Estimates, from a fitted model

For each compound: ML-estimated elastic constant C11 [GPa]; ML-estimated bulk modulus [GPa]; ML-estimated heat of formation [eV/atom]
TlO = 81 59 -0.78
Nb0.2Mo0.8 = 412 245 -0.07
ordered Cs0.5K0.5F = 57 28.5 -2.9
Na6EuNi3PO10 = 141 87 -2.1
Hg0.96Cd0.04Se = 66 54 -0.24
CsF6N3Zn7 = 142 77 -1.7
BaLi2ZnCl6 = 47.3 28.2 -2.2
Br6Cs3Gd = 27.6 13.9 -2.2
Ba0.6Sr0.4O = 136 80 -2.9
Cr0.8Fe0.2 (#229) = 309 189 0.09
SrPr = 26.9 18.9 -0.03
Sr(BrO3)2 = 56 31.9 -0.8
La0.45Pb0.55MnO3 = 228 139 -2.2
Nb0.56Cr0.44 = 323 201 0.00
HfSiS4 (#141) = 140 83 -1.3
KS0.7Br0.3 = 28.9 16.5 -1.4
EuTi0.86Nb0.14O3 (#221) = 311 181 -3.4
Ca4Yb2SnGe4 = 96 52 -0.75
BaTlF3 = 64 34.3 -3.1
Ni0.71Au0.29 = 234 179 0.01
Nd0.41Y0.59 = 62 37.3 -0.06
YVPd (Fm-3m) = 137 104 -0.43
CuAu2.97Pd0.03 (#221) = 192 164 -0.03
Zr0.97Hf0.03B2 = 573 240 -1.1